These calculated values have been blurred a little, so none is exact.

In the case of the Co Σ7(123) grain boundary (structure II) interstitially co-doped with P at position 1 and B at positions 2 and 3, the segregation energy per point defect from approximate r2SCAN (Ansatz, relaxing) is about -1.4 eV.
For the n-SBH of ScZn on SiGe(001) (remark: this method failed its lab check), approximate r2SCAN with HSE06 band edges yields -0.05 eV.
Result for Zn migration by the vacancy mechanism in Al (Fm-3m, fcc, on Al's site, paired with a vacancy of Al), approximate r2SCAN level, migration barrier for 3D diffusion: 0.61 eV.
This section concerns S on O's site next to interstitial Li in α-quartz SiO2 (P3221) (remark: S_O–Li_i(+1) is lower with its parts further apart; the host may rearrange around S_O–Li_i(0)), whose metastable (+1/0) charge transition level above the VBM in approximate HSE06 is about 6.66 eV.
As for N on O's site next to a vacancy of O in HfSiO4 (I41/amd), the (+1/-1) charge transition level below the CBM with approximate HSE06 comes out at 3.24 eV.
